A fitted model's guesses for possibly hypothetical materials (not first-principles results):

[ML-r2SCAN with HSE06 band edges] TiFe on a Ga2AsSb (110) substrate (remark: this method failed a lab check): Schottky barrier to the conduction band = -0.01 eV
[ML-r2SCAN with HSE06 band edges] ScAu on a Ga2AsSb (001) substrate (remark: this method failed a lab check): Schottky barrier to the conduction band = -0.12 eV
[ML-r2SCAN with HSE06 band edges] PtGe on a diamond (111) substrate (remark: this method failed a lab check): Schottky barrier to the conduction band = 4.38 eV
[ML-r2SCAN with HSE06 band edges] Ta5Sb4 on Ge(111) (remark: this method failed a lab check): Schottky barrier to the conduction band = 0.63 eV
[ML-r2SCAN with HSE06 band edges] V5Si3 on a 4H-SiC (0001) substrate (remark: this method failed a lab check): Schottky barrier to the conduction band = 1.25 eV
[ML-r2SCAN with HSE06 band edges] CoAl on a 3C-SiC (110) substrate (remark: this method failed a lab check): Schottky barrier to the conduction band = 0.55 eV
[ML-r2SCAN with HSE06 band edges] VRh3 on O-terminated diamond(111) (remark: this method failed a lab check): Schottky barrier to the conduction band = 3.57 eV
[ML-r2SCAN with HSE06 band edges] Pd on a GaN (10-10) substrate (remark: this method failed a lab check): Schottky barrier to the conduction band = 1.59 eV
[ML-r2SCAN with HSE06 band edges] V2B3 on a Si (100) substrate, with segregated N (remark: this method failed a lab check): Schottky barrier to the conduction band = 0.54 eV
[ML-r2SCAN with HSE06 band edges] NbGa3 on a c-BN (001) substrate (remark: this method failed a lab check): Schottky barrier to the conduction band = 3.10 eV
[ML-r2SCAN with HSE06 band edges] Ti3Rh5 on Si(111), with segregated S (remark: this method failed a lab check): Schottky barrier to the conduction band = 0.55 eV
[ML-r2SCAN with HSE06 band edges] Na on a diamond (111) substrate (remark: this method failed a lab check): Schottky barrier to the conduction band = 3.74 eV
[ML-r2SCAN with HSE06 band edges] TaNi2Ga on O-terminated diamond(110) (remark: this method failed a lab check): Schottky barrier to the conduction band = 3.35 eV
[ML-r2SCAN with HSE06 band edges] LaS on F-terminated diamond(110) (remark: this method failed a lab check): Schottky barrier to the conduction band = 0.58 eV
[ML-r2SCAN with HSE06 band edges] ScNiSi on a 4H-SiC (0001) substrate (remark: this method failed a lab check): Schottky barrier to the conduction band = 1.29 eV
[ML-r2SCAN with HSE06 band edges] ZrCr2 on an InAlAs2 (001) substrate (remark: this method failed a lab check): Schottky barrier to the conduction band = 0.48 eV